Estimated by a model fitted to DFT

Crystal & Theory & Remark & Interfacial work of separation [J m⁻²] \\
\hline
I4/mmm Y2BiO2(001) on Fd-3m Fe3O4(100) & estimated r2SCAN+rVV10 & - & 2.9 \\
I4/mmm MoSi2(101) on P6/mmm YSi2(10-11) & estimated r2SCAN+rVV10 & - & 2.1 \\
Mo(111)/Ni$_2$Si(100) & estimated r2SCAN+rVV10 & - & 4.8 \\
Al(100)/TmMg(100) & estimated r2SCAN+rVV10 & - & 2.5 \\
KMgF$_3$(100)/CaGa$_2$As$_2$(10$\bar{1}$4) & estimated r2SCAN+rVV10 & - & 0.6 \\
I4/mmm WSi2(110) on P42/mnm TiO2(101) & estimated r2SCAN+rVV10 & this method failed a lab check: work of separation & 1.8 \\
NiSi$_2$(110)/Ge$_2$Sb$_2$Te$_5$(0001) & estimated r2SCAN+rVV10 & this method failed a lab check: work of separation & 0.5 \\
Ba$_2$Nb$_5$O$_9$(001)/AgGaS$_2$(101) & estimated r2SCAN+rVV10 & this method failed a lab check: work of separation & 1.1 \\
Pm-3m YbIn(100) on P4/nmm LaSF(001) & estimated r2SCAN+rVV10 & this method failed a lab check: work of separation & 1.2 \\
CuPd(110) on N-ended TaN(11−21) (ε-TaN structure) & estimated r2SCAN+rVV10 & this method has passed no lab check, and failed one on pairs that react & 2.8 \\
Pa-3 PdSb2(111) on C2/m CuNbO3(021) & estimated r2SCAN+rVV10 & this method failed a lab check: work of separation & 1 \\
NiMnSb(100)/YGe$_3$(001) & estimated r2SCAN+rVV10 & - & 2.6 \\
V$_6$Si$_5$(110)/ScAlN$_2$(010) [wurtzite (10-10)] & estimated r2SCAN+rVV10 & this method failed a lab check: work of separation & 2.4 \\
La(001) on Ga2O3(010) (β-gallia structure) & estimated r2SCAN+rVV10 & this method failed a lab check: a work of adhesion's change between two substrates & 3.2 \\
Mo$_2$GaC(0001)/Hf(10$\bar{1}$0) & estimated r2SCAN+rVV10 & - & 4.9 \\
Pm-3m TbZn(110) on P63/mmc NiAs(10-11) & estimated r2SCAN+rVV10 & - & 2.9 \\
AgMg(110) on top of ZnAl$_2$O$_4$(001) (spinel structure) & estimated r2SCAN+rVV10 & this method failed a lab check: a work of adhesion's change between two substrates & 1.3 \\
LaSn$_3$(111)/Al(111) & estimated r2SCAN+rVV10 & - & 1.4 \\
VH$_2$(111)/CeO$_2$(111) & estimated r2SCAN+rVV10 & this method failed a lab check: work of separation & 1.1 \\
Ti$_2$O(10$\bar{1}$0)/4H SiC(10$\bar{1}$0) & estimated r2SCAN+rVV10 & this method failed a lab check: work of separation & 4.8 \\
BaSnO$_3$(100)/OsP$_2$(101) & estimated r2SCAN+rVV10 & - & 2.4 \\
C2/m Ga4GeO8(001) on I4/mmm PbF4(001) & estimated r2SCAN+rVV10 & - & 1.4 \\
ZrAl$_3$(001)/NiGe(011) & estimated r2SCAN+rVV10 & - & 2.5 \\
ZrGe$_2$(010)/SrAgP(10$\bar{1}$0) & estimated r2SCAN+rVV10 & this method failed a lab check: work of separation & 1.2 \\